Machine-learning estimates, not calculations

Within estimated r²SCAN+rVV10, P6/mmm MgB2(10-10) on Cmcm SrSn(111) is found to have an ideal work of separation of 2 J m⁻².
Fd-3m LuRh2(110) on P2/c Lu2WO6(001) was studied in estimated r²SCAN+rVV10 (remark: this method failed a lab check: work of separation), where its ideal work of separation equals 2.6 J m⁻².
delafossite PtCoO2(01-12) covered by tetragonal TiH2(101) was studied in estimated r²SCAN+rVV10, where its ideal work of separation equals 2.8 J m⁻².
M-LiTa3O8(110) covered by orthorhombic TiSi(110) was studied in estimated r²SCAN+rVV10 (remark: this method failed a lab check: work of separation), where its ideal work of separation equals 1.6 J m⁻².
tetragonal TaP(103) covered by body-centered cubic K(111) was studied in estimated r²SCAN+rVV10, where its ideal work of separation equals 1.1 J m⁻².
Within estimated r²SCAN+rVV10, hexagonal YB2(10-11) covered by cubic TiIr3(111) is found to have an ideal work of separation of 4.2 J m⁻².
Within estimated r²SCAN+rVV10, F-43m BP(111)A on P63mc GaN(0001)B is found to have an ideal work of separation of 5.2 J m⁻².
Within estimated r²SCAN+rVV10, I-42d CuInSe2(103) on P63/mmc LiNbO2(0001) is found to have an ideal work of separation of 0.9 J m⁻².
Hf(0001) on top of Ti-ended Ti5Si3(0001) was studied in estimated r²SCAN+rVV10 (remark: this method has passed no lab check, and failed one on pairs that react), where its ideal work of separation equals 3.3 J m⁻².
rhombohedral PdCoO2(01-12) covered by cubic PrH2(110) was studied in estimated r²SCAN+rVV10, where its ideal work of separation equals 2.3 J m⁻².
cubic TiIr3(110) covered by tetragonal Ta3B2(100) was studied in estimated r²SCAN+rVV10, where its ideal work of separation equals 6.2 J m⁻².
B1 MgO(100) covered by tetragonal NbRu(101) was studied in estimated r²SCAN+rVV10 (remark: this method failed a lab check: work of separation), where its ideal work of separation equals 1.6 J m⁻².
Within estimated r²SCAN+rVV10, tetragonal SnO(001) covered by hexagonal La(0001) (remark: this method failed a lab check: work of separation) is found to have an ideal work of separation of 0.9 J m⁻².
Pnma Pt2Ge3(001) on I4/mcm Zr2Si(101) was studied in estimated r²SCAN+rVV10, where its ideal work of separation equals 3.1 J m⁻².
Within estimated r²SCAN+rVV10, cubic PbS(111) covered by A15 Nb3Au(111) (remark: this method failed a lab check: work of separation) is found to have an ideal work of separation of 2.5 J m⁻².
monoclinic CoGe(001) covered by tetragonal W2B(101) was studied in estimated r²SCAN+rVV10, where its ideal work of separation equals 4.6 J m⁻².